Rough figures, taken from calculations and perturbed at random

A defect pair of a strontium substitutional on hafnium and a titanium substitutional on hafnium in hafnium oxide HfO2 (space group Pca21) was studied in approximate HSE06, where its ε(−3/−4) − Ev equals 5.96 eV.